Calculated results with some random noise added

Q: What does approximate r2SCAN give for Cr migration by the interstitial mechanism in LaAlO3 (R-3c) (rhombohedral, charge +2, unpaired electrons: 4)?
A: The migration barrier (in all three dimensions) is 1.73 eV.

Q: What does approximate HSE06 give for a P-on-S substitution neighboring a Re-on-Mo substitution in 2H-molybdenum disulfide (P6₃/mmc) (remark: the donor level of Re_Mo is probably too deep)?
A: The binding energy (positive if they attract) (Fermi level at mid-gap) is 0.31 eV.

Task: estimate the approximate HSE06 result for Hf on Si's site next to N on O's site in alpha-quartz SiO2 (P3221) (remark: Hf_Si–N_O(+3) may not be converged).
Answer: binding energy (positive if they attract) (Hf_Si(0) + N_O(+1) + 2 h⁺ → Hf_Si–N_O(+3)) 1.08 eV

Task: estimate the approximate r2SCAN result for Sbᵢ diffusion in fluorite-type calcium fluoride (Fm-3m) (q=-1) (remark: The lowest form's or the saddle's largest moves, in the smaller cell and then in HSE06, add up to over 0.8 Å, so HSE06's value is less sure).
Answer: migration barrier (in all three dimensions) 0.49 eV

Q: What does approximate HSE06 give for Sn on Si's site next to interstitial Li in diamond cubic Si (Fd-3m)?
A: The binding energy (positive if they attract) (between neutral defects) is 0.82 eV.

Q: What does approximate HSE06 give for an O-on-P substitution neighboring a Si-on-In substitution in zinc blende indium phosphide?
A: The binding energy (positive if they attract) (O_P(+1) + Si_In(+1) → O_P–Si_In(+2)) is 0.18 eV.

Task: estimate the approximate r2SCAN result for Moᵢ diffusion in rutile germanium dioxide (P4₂/mnm) (q=+5, unpaired electrons: 1) (remark: r2SCAN's barrier changed by +0.49 eV from the smaller supercell to the larger, so it may not be converged in the cell's size).
Answer: migration barrier (along [0 1 0]) 2.86 eV

Q: What does approximate HSE06 give for a Lu-on-Hf substitution in monoclinic hafnium oxide?
A: The transition level above valence band (0/-1) is 0.63 eV.

Q: What does approximate HSE06 give for a P-on-Ge substitution neighboring a P-on-Si substitution in zinc blende SiGe (chemically ordered alloy) (remark: P_Ge–P_Si(+2) can rearrange into a lower defect; P_Ge–P_Si can rearrange into a lower defect)?
A: The transition level above valence band (+2/+1) is 0.49 eV.

Task: estimate the approximate r2SCAN result for Cuᵢ diffusion in zinc blende boron nitride (F-43m) (q=+1).
Answer: migration barrier (in all three dimensions) 0.83 eV

Task: estimate the approximate HSE06 result for a La-on-Zr substitution neighboring an Y-on-Hf substitution in HfZrO₄ (HZO) (Pc) (chemically ordered alloy).
Answer: binding energy (positive if they attract) (between neutral defects) 0.39 eV

Q: What does approximate HSE06 give for a Ge-on-Al substitution neighboring the H interstitial in corundum (alumina)?
A: The binding energy (positive if they attract) (Ge_Al(0) + H_i(-1) → Ge_Al–H_i(-1)) is 1.22 eV.

Task: estimate the approximate HSE06 result for a C-on-As substitution neighboring a Si-on-Ga substitution in zinc blende gallium arsenide (F-43m).
Answer: binding energy (positive if they attract) (C_As(-1) + Si_Ga(+1) → C_As–Si_Ga(0)) 0.22 eV

Task: estimate the approximate HSE06 result for Si on Zr's site next to interstitial O in monoclinic ZrO2 (P21/c).
Answer: binding energy (positive if they attract) (Fermi level at mid-gap) 0.82 eV

Task: estimate the approximate HSE06 result for Cl on O's site next to Li on Ga's site in β-Ga2O3 (C2/m).
Answer: transition level above valence band (0/-1) 1.08 eV

Task: estimate the approximate HSE06 result for a silicon divacancy in 4H-silicon carbide (remark: v_Si–v_Si(-1) can rearrange into a lower defect; v_Si–v_Si(-2) can rearrange into a lower defect; the host may rearrange around v_Si–v_Si(-1)).
Answer: transition level above valence band (-1/-2) 1.91 eV